Ba8Zn2In3 (P2/m, No. 10) was studied in ML-r²SCAN, where its highest plasma frequency ωp in any direction equals 1.61 eV.